Surrogate-model predictions

* HfO2 (space group Pca21), Nb on Hf's site next to Sr on Hf's site: estimated HSE binding energy (positive = bound) for (Nb_Hf–Sr_Hf)⁻¹ from Nb_Hf⁺¹ + Sr_Hf⁻² 0.6 eV